Estimates for ideal, clean interfaces

Pnma NiSi(001) on P-3m1 CaMg2As2(10-11) | estimated r²SCAN+rVV10 (remark: this method failed a lab check: work of separation) | ideal work of separation (W$_{sep}$) 1.2 J m⁻²
FeSe$_2$ (001) (Pnnm) with a LaSb (100) (Fm$\bar{3}$m) overlayer | estimated r²SCAN+rVV10 (remark: this method failed a lab check: work of separation) | ideal work of separation (W$_{sep}$) 1.1 J m⁻²
P6322 BaAl2O4(0001) on F-43m InSb(111)B | estimated r²SCAN+rVV10 | ideal work of separation (W$_{sep}$) 0.8 J m⁻²
Be (0001) on BaSO$_4$ (100) (baryte structure) | estimated r²SCAN+rVV10 (remark: this method failed a lab check: a work of adhesion's change between two substrates) | separation work 0.5 J m⁻²
P42/mnm Ti2N(110) on P21/c MoO2(10-1) | estimated r²SCAN+rVV10 | ideal work of separation (W$_{sep}$) 3.6 J m⁻²
TlErS$_2$ (0001) (R$\bar{3}$m) with a KLuS$_2$ (0001) (R$\bar{3}$m) overlayer | estimated r²SCAN+rVV10 | ideal work of separation (W$_{sep}$) 0.8 J m⁻²
Cu$_3$VSe$_4$ (100) (P$\bar{4}$3m) with a GaAs (100) (F$\bar{4}$3m) overlayer | estimated r²SCAN+rVV10 | ideal work of separation (W$_{sep}$) 0.9 J m⁻²
Fm-3m CaS(100) on Pm-3m KMgH3(100) | estimated r²SCAN+rVV10 | ideal work of separation (W$_{sep}$) 0.4 J m⁻²
W (110) on LaInO$_3$ (100) (orthorhombic perovskite structure) | estimated r²SCAN+rVV10 (remark: this method failed a lab check: a work of adhesion's change between two substrates) | separation work 2.7 J m⁻²
P21/c MoO2(100) on C2/m TiO(001) | estimated r²SCAN+rVV10 | ideal work of separation (W$_{sep}$) 2.6 J m⁻²
AgMg (110) on CaF$_2$ (110) (fluorite structure) | estimated r²SCAN+rVV10 (remark: this method failed a lab check: a work of adhesion's change between two substrates) | separation work 0.6 J m⁻²
CdSe (110) (F$\bar{4}$3m) with a LaPd$_3$ (100) (Pm$\bar{3}$m) overlayer | estimated r²SCAN+rVV10 (remark: this method failed a lab check: work of separation) | ideal work of separation (W$_{sep}$) 1.6 J m⁻²
C2/m Ni3Sn4(001) on Fm-3m NaBr(110) | estimated r²SCAN+rVV10 (remark: this method failed a lab check: work of separation) | ideal work of separation (W$_{sep}$) 0.5 J m⁻²
TiSi$_2$ (010) (Cmcm) with a Cr$_3$Si (100) (Pm$\bar{3}$n) overlayer | estimated r²SCAN+rVV10 | ideal work of separation (W$_{sep}$) 3.9 J m⁻²
MoP (10$\bar{1}$0) (P$\bar{6}$m2) with a Ni$_2$Si (100) (Pnma) overlayer | estimated r²SCAN+rVV10 | ideal work of separation (W$_{sep}$) 3.4 J m⁻²
Re (10$\bar{1}$0) (P6$_3$/mmc) with a TbMg (111) (Pm$\bar{3}$m) overlayer | estimated r²SCAN+rVV10 | ideal work of separation (W$_{sep}$) 3.6 J m⁻²
Pnma GdAlO3(100) on P-4m2 InGaSb2(100) [zincblende (110)] | estimated r²SCAN+rVV10 | ideal work of separation (W$_{sep}$) 0.4 J m⁻²
Ir$_2$Si (010) (Pnma) with a Cu$_3$Al (100) (Pmmn) overlayer | estimated r²SCAN+rVV10 | ideal work of separation (W$_{sep}$) 3.9 J m⁻²
Na (100) (Im$\bar{3}$m) with a CoB (001) (Pnma) overlayer | estimated r²SCAN+rVV10 | ideal work of separation (W$_{sep}$) 1.6 J m⁻²
P-3m1 BaMg2Sb2(10-11) on Cmc21 BaZnF4(110) | estimated r²SCAN+rVV10 | ideal work of separation (W$_{sep}$) 0.9 J m⁻²
HfZrO$_4$ (001) (P$\bar{1}$) [baddeleyite (001)] with a KrF$_2$ (101) (I4/mmm) overlayer | estimated r²SCAN+rVV10 | ideal work of separation (W$_{sep}$) 1.1 J m⁻²
Ni$_3$Sn$_4$ (001) (C2/m) with a Cu (100) (Fm$\bar{3}$m) overlayer | estimated r²SCAN+rVV10 | ideal work of separation (W$_{sep}$) 2.4 J m⁻²
Co$_3$O$_4$ (110) (Fd$\bar{3}$m) with a PrScO$_3$ (100) (Pnma) overlayer | estimated r²SCAN+rVV10 | ideal work of separation (W$_{sep}$) 2.8 J m⁻²
MgAu (110) (Pm$\bar{3}$m) with a ScGe (001) (Cmcm) overlayer | estimated r²SCAN+rVV10 | ideal work of separation (W$_{sep}$) 1.6 J m⁻²
Sr$_3$V$_2$O$_8$ (01$\bar{1}$2) (R$\bar{3}$m) with a MgB$_4$ (101) (Pnma) overlayer | estimated r²SCAN+rVV10 | ideal work of separation (W$_{sep}$) 1.4 J m⁻²
InP (110) (F$\bar{4}$3m) with a Ba$_3$P$_4$ (110) (Fdd2) overlayer | estimated r²SCAN+rVV10 | ideal work of separation (W$_{sep}$) 0.7 J m⁻²
Fm-3m TiN(100) on P63cm YInO3(10-10) | estimated r²SCAN+rVV10 (remark: this method failed a lab check: work of separation) | ideal work of separation (W$_{sep}$) 1.3 J m⁻²
AgMg (110) on V-terminated SrVO$_3$ (001) (cubic perovskite structure) | estimated r²SCAN+rVV10 (remark: this method has passed no lab check, and failed one on pairs that react) | separation work 1.3 J m⁻²
As$_2$SO$_6$ (001) (P2$_1$2$_1$2) with a TiSb$_2$ (110) (I4/mcm) overlayer | estimated r²SCAN+rVV10 (remark: this method failed a lab check: work of separation) | ideal work of separation (W$_{sep}$) 0.8 J m⁻²
Fm-3m Au(110) on Pnnm InS(010) | estimated r²SCAN+rVV10 (remark: this method failed a lab check: work of separation) | ideal work of separation (W$_{sep}$) 1.3 J m⁻²
Bi$_2$S$_3$ (100) (Pnma) with a Bi$_2$GeO$_5$ (110) (Cmc2$_1$) overlayer | estimated r²SCAN+rVV10 | ideal work of separation (W$_{sep}$) 0.5 J m⁻²
BaI$_2$ (100) (Pnma) with a Bi (01$\bar{1}$2) (R$\bar{3}$m) overlayer | estimated r²SCAN+rVV10 (remark: this method failed a lab check: work of separation) | ideal work of separation (W$_{sep}$) 0.2 J m⁻²